Formula	Symmetry	Case	Functional	Remark	Result
hexagonal Ho2OsSn3	P63/mmc	-	ML-DFT-r2SCAN	4f levels left out	estimated bandgap energy 0.00 eV
AlP/Al0.5Ga0.5As0.125Sb0.875 heterojunction, (110) orientation, at the in-plane lattice constant of InP	-	-	ML-HSE06+SOC	this method failed a lab check	barrier height for holes going from the first layer to the second layer -1.27 eV
Al–Si–Zr–O glass (27.7 at.% Al, 8 at.% Si, 2.3 at.% Zr and 62 at.% O)	-	-	ML-DFT-r2SCAN	a learned potential made the glass	static dielectric constant ε_0 8.1
tetragonal Ti2CrGe2	P4/mbm	-	ML-DFT-r2SCAN	-	formation energy -0.49 eV atom⁻¹
Pnnm CaCl2(010)/Fd-3m La2Hf2O7(110) stack	-	-	ML-r2SCAN+rVV10 with HSE06 band edges	-	barrier height for holes going from the film to the substrate -0.56 eV
orthorhombic SrSbO2I	Cmcm	-	ML-DFT-r2SCAN	-	bulk modulus K 43.1 GPa
orthorhombic CsKLi2Cr2O8	Imm2	-	ML-DFT-r2SCAN	-	static ε_r 6.37
trigonal Sr2CaTe3	P-3m1	-	ML-r2SCAN and r2SCAN+rVV10	-	static ε_r 10.6
orthorhombic InO2H	Pnnm	-	ML-GW (G0W0 from r2SCAN)	-	estimated bandgap energy 4.31 eV
monoclinic W4Ga3(10-1)	C2/m	-	ML-DFT-r2SCAN	-	workfunction 4.43 eV
triclinic Ba3CdTi2O8	P-1	-	ML-HSEsol	-	estimated bandgap energy 5.37 eV
CsSbO2	R3m	-	ML-DFT-r2SCAN	-	r2SCAN electronic dielectric constant 3.38
Pm-3m PdCu3(111) on I-42d CuAlSe2(101)	-	-	ML-r2SCAN+rVV10 with HSE06 band edges	this method failed a lab check	electron injection barrier 1.22 eV
triclinic ZnInGaTeS3	P1	-	ML-DFT-HSE06	-	optical dielectric constant 6.06
trigonal RbTlIrF6	P-31c	-	ML-DFT-r2SCAN	-	hole effective mass m_h* 14.6 m₀
β-(In0.25Ga0.75)2O3/β-Ga2O3 heterojunction, (001) orientation, at the in-plane lattice constant of β-Al0.25In0.25Ga1.5O3	-	-	an ML model of a dielectric-dependent hybrid+SOC	this method failed a lab check	barrier height for electrons going from the first layer to the second layer 0.26 eV
cubic NaFe6Ag3S8	I-43m	-	ML-DFT-r2SCAN	without LO-TO splitting	highest optical phonon frequency at Γ 366 cm⁻¹
orthorhombic La2SnSe5	Pbam	-	ML-r2SCAN+rVV10	-	estimated bandgap energy 0.00 eV
BL La2GeI2 (SG #166)	-	-	ML-r2SCAN+rVV10	this method failed a lab check	work of adhesion (W_ad) 0.197 J m⁻²
rhombohedral NaTaO3	R3c	Na vacancy migration, ion charge: 1, path: the easiest	ML-r2SCAN on a learned potential's paths	-	migration energy barrier 1.61 eV
triclinic Pd2Pt8As3Se5	P1	-	ML-r2SCAN+rVV10	-	estimated bandgap energy 0.00 eV
orthorhombic AlSe2	Cmmm	-	ML-DFT-r2SCAN	-	modulus of rigidity (G) 17.6 GPa
apatite-type Sr5(PO4)3Br	-	-	ML-DFT-HSE06	-	optical dielectric constant 2.78
orthorhombic Hf3LiMo(010)	Cmcm	-	ML-RPBE	-	C adsorption energy (RPBE) 0.41 eV